Ag2HfBr6 (R-3), (01-12) surface by ML-r2SCAN+D4 → valence band maximum below the vacuum level 6.79 eV
Fe1 O48 Si23 (C2, No. 5), (11-1) face by ML-r2SCAN+rVV10 → valence band maximum below the vacuum level 7.30 eV
CH6ClNO (Pbcm), (100) surface by ML-DFT (r2SCAN) → valence band maximum below the vacuum level 6.59 eV
Cd1 H7 Li1 Mg1 Rb1 Si1 (C2/m, No. 12), (110) face by ML-DFT (r2SCAN) → valence band maximum below the vacuum level 4.20 eV
CsHgScSe3 (Pm-3m), (110) surface by ML-DFT (r2SCAN) → valence band maximum below the vacuum level 4.68 eV
As2 Ge1 O8 Pb1 (C2/m, No. 12), (11-2) face by ML-DFT (r2SCAN) → valence band maximum below the vacuum level 7.69 eV
Ni2HfZrS6 (nickel hafnium zirconium sulfide) (P312, No. 149), (11-20) face by ML-DFT (r2SCAN) → valence band maximum below the vacuum level 6.03 eV
K3NpF8 (potassium neptunium fluoride) (I4/mmm, No. 139), (001) face by ML-r2SCAN+rVV10 → valence band maximum below the vacuum level 5.75 eV
As1 Te1 Tl1 (Pnma, No. 62), (001) face by ML-r2SCAN+rVV10 → valence band maximum below the vacuum level 4.26 eV
Rb3SiTe3 (C2/m), (40-1) surface by ML-DFT (r2SCAN) → valence band maximum below the vacuum level 3.56 eV
Zr2GeO6 (P2/c), (100) surface by ML-DFT (r2SCAN) → valence band maximum below the vacuum level 7.72 eV
NaBiTe2 (sodium bismuth telluride) (Fd-3m, No. 227), (211) face by ML-r2SCAN+rVV10 → valence band maximum below the vacuum level 4.93 eV
Sr5Mo2N7 (strontium molybdenum nitride) (P-1, No. 2), (001) face by ML-r2SCAN+rVV10 → valence band maximum below the vacuum level 2.90 eV
CsRbSn2P2 (cesium rubidium tin phosphide) (Pmc2_1, No. 26), (112) face by ML-DFT (r2SCAN) → valence band maximum below the vacuum level 3.00 eV
GaNbO4 (C2221), (010) surface by ML-DFT (r2SCAN) → valence band maximum below the vacuum level 8.30 eV
Al2 Ba1 La2 O8 Pb1 (P2_1, No. 4), (10-1) face by ML-DFT (r2SCAN) → valence band maximum below the vacuum level 5.20 eV
Al2MoSe6 (Im-3), (321) surface by ML-r2SCAN+rVV10 → valence band maximum below the vacuum level 5.64 eV
nickel cobalt pyrophosphate (C2, No. 5), (001) face by ML-r2SCAN+U → valence band maximum below the vacuum level 7.05 eV
cadmium oxide (P6_3mc, No. 186), (10-10) face by ML-r2SCAN+rVV10 → valence band maximum below the vacuum level 5.64 eV
In2GaAlS6 (indium gallium aluminum sulfide) (C2/c, No. 15), (010) face by ML-DFT (r2SCAN) → valence band maximum below the vacuum level 6.53 eV
CdH2 (Ibam), (110) surface by ML-DFT (r2SCAN) → valence band maximum below the vacuum level 6.00 eV
Mg12 O1 S1 Se10 (Pmn2_1, No. 31), (230) face by ML-r2SCAN+rVV10 → valence band maximum below the vacuum level 6.17 eV
NaAlZr3O8 (sodium aluminum zirconium oxide) (R-3m, No. 166), (10-14) face by ML-DFT (r2SCAN) → valence band maximum below the vacuum level 6.34 eV
Ca5MnO6 (calcium manganese oxide) (C2/m, No. 12), (131) face by ML-DFT (r2SCAN) → valence band maximum below the vacuum level 2.96 eV